These calculated values have been blurred a little, so none is exact.

For reference, the approximate r²SCAN with HSE06 band edges p-type SBH for a FeRu electrode on SiO2 (remark: a learned potential made the glass; doubtful) is about 5.0 eV.
Approximate r²SCAN+rVV10 with HSE06 band edges | Fm-3m Pt(110) on C2/c Lu2SiO5(11-1) (remark: this method failed a lab check: a barrier's change between two metals on one substrate) | p-type SBH | about 2.98 eV
Approximate r²SCAN with HSE06 band edges p-type SBH for a V3Si/Si(001) Schottky contact, with interfacial Er (remark: this method failed its lab check; 4f levels left out): about 0.74 eV.
The approximate r²SCAN+rVV10 with HSE06 band edges value of the p-type SBH for monolayer HfS2 on Ag(110) (remark: this method failed a lab check: a barrier's change between two contacts, against spectra) is about 1.10 eV.
[approximate r²SCAN with HSE06 band edges] The p-type SBH for a La3Se4/CdSe(0001) Schottky contact (remark: this method failed its lab check) is 2.31 eV.
Question: For an I4_1md NbAs(001) contact to Ia-3 Ho2O3(100) (remark: this method failed a lab check: a barrier's change between two metals on one substrate; 4f levels left out), what is the p-type SBH in approximate r²SCAN+rVV10 with HSE06 band edges? Answer: 3.87 eV.
For reference, the approximate r²SCAN with HSE06 band edges p-type SBH for a crystalline Rh electrode on Al2O3, with 7 O/nm² at the interface (remark: a learned potential made the glass; doubtful) is about 1.8 eV.
This section concerns MoNi4 on Ge(110) (remark: this method failed its lab check), whose p-type SBH in approximate r²SCAN with HSE06 band edges is about -0.23 eV.
For monolayer phosphorene on NiTe2 (remark: this method failed a lab check: a barrier's change between two contacts, against spectra), the p-type SBH at the approximate r²SCAN+rVV10 with HSE06 band edges level of theory is about 0.74 eV.
The approximate r²SCAN with HSE06 band edges prediction for the p-type SBH of a ZrRh3/Cd2SeTe(110) Schottky contact (remark: this method failed its lab check) is about 1.40 eV.
Checked the approximate r²SCAN+rVV10 with HSE06 band edges p-type SBH for a P4/mmm CoPt(100) contact to C2/m Y2Si2O7(110) (remark: this method failed a lab check: a barrier's change between two metals on one substrate) and got about 4.38 eV.
Question: For a Hf5Si3/Si(111) Schottky contact, with interfacial Sn (remark: this method failed its lab check), what is the p-type SBH in approximate r²SCAN with HSE06 band edges? Answer: 1.35 eV.
The barrier height for holes going from 4H-SiC to Sr0.7Ta0.3O1.45 for amorphous Sr0.7Ta0.3O1.45 on 4H-SiC (remark: a learned potential made the glass), according to approximate r²SCAN with hybrid band edges, is about 1.99 eV.
For a P6/mmm YSi2(10-11) contact to P-3m1 SrMg2As2(0001) (remark: this method failed a lab check: a barrier's change between two metals on one substrate), the approximate r²SCAN+rVV10 with HSE06 band edges p-type SBH is 0.77 eV.
With the approximate r²SCAN+rVV10 with HSE06 band edges functional, the p-type SBH for the Re(0001)/1L-BiOI contact (remark: this method failed a lab check: a barrier's change between two contacts, against spectra) works out to 2.44 eV.
The approximate r²SCAN+rVV10 with HSE06 band edges value of the p-type SBH for an I4_1/amd WB(001) contact to Fm-3m AgBr(100) (remark: this method failed a lab check: a barrier's change between two metals on one substrate) is about 1.12 eV.
The p-type SBH that approximate r²SCAN with HSE06 band edges assigns to a largely disordered AlCd electrode on HfO2 (remark: a learned potential made the glass; doubtful) is about 4.23 eV.
